Estimates from a network trained on simulations for possibly hypothetical materials (not simulated directly):

ML-DFT-r2SCAN run on amorphous Sb92Ta8 oxide (remark: a learned potential made the glass) finished: energy of formation (E_form) = -1.83 eV atom⁻¹
ML-DFT-r2SCAN run on HfSi3 (space group P63/mmc) finished: electrical resistivity at 300 K = 15.6 μΩ-cm
ML-r2SCAN+rVV10 run on amorphous Ca77Hf23 oxide (remark: a learned potential made the glass) finished: formation energy relative to the pure elements = -3.27 eV atom⁻¹
ML-DFT-r2SCAN run on yttrium fluoride YF3 (space group P-3m1) finished: formation energy = -3.92 eV atom⁻¹
ML-r2SCAN+rVV10 run on BiSbSe4 (space group R-3m) finished: plasma energy ħω_p = 1.09 eV
ML-r2SCAN+rVV10 with HSE06 band edges run on I-42d CuBS2(110) on Pnma NaMgF3(010), coincidence cell 2 finished: valence band offset of the film with respect to the substrate = 4.23 eV
ML-r2SCAN+rVV10 run on Fm-3m KF(100)/Pm-3m YPd3(111) interface (remark: this method failed a lab check) finished: ideal work of separation = 0.76 J m-2
ML-r2SCAN+U run on NaW(O2)F5 (space group Fmm2) finished: modulus of rigidity = 9.0 GPa
ML-DFT-r2SCAN run on HfGe2/InAs(100) finished: energy per unit interface area = 0.09 J m-2
ML-DFT-r2SCAN run on (Ag,Mg)O_x-inserted amorphous SiO2/HfO2 at a cation dose of 10.9×10¹⁴ cm⁻² (50% Ag, 50% Mg) (remark: a learned potential made the glass; this method failed a lab check; the HfO2 is largely crystalline) finished: gate threshold voltage shift = -0.789 V
ML-DFT-r2SCAN run on phoenicochroite (CrO5Pb2) finished: ε_s = 24.5
ML-DFT-PBEsol run on scandium oxide Sc2O (space group P-3m1) finished: modulus of rigidity = 61 GPa
ML-r2SCAN+rVV10 run on bismuth thorium antimonide BiThSb2 (space group I41/amd), (0 0 1) surface finished: E_vac − E_F = 4.15 eV
ML-r2SCAN+rVV10 run on gold copper titanium telluride AuCuTiTe3 (space group C2/m), (2 0 1) surface finished: E_vac − E_F = 4.95 eV
ML-DFT-r2SCAN run on Tm/ZnO(000-1) finished: energy per unit interface area = -7.10 J m-2
ML-r2SCAN with HSE06's shift run on amorphous Ta0.48Pb0.29Bi0.15W0.08Ox (remark: a learned potential made the glass; this method failed a lab check) finished: estimated optical band gap (Tauc) = 3.95 eV